TmAl3C3 [P63/mmc] by ML-HSE06 hybrid DFT -> electronic permittivity 9.2
LiWS4 [No. 13], (0 1 0) face, from the bulk band edges by ML-HSE06 hybrid DFT -> ionization potential 5.73 eV
SrGa4Se4 [Pbca] by ML-vdW-DF-cx -> predicted band gap 0.96 eV
amorphous Ta82Sr18 oxide by ML-r2SCAN+rVV10 (remark: a learned potential made the glass) -> formation energy -3.12 eV/atom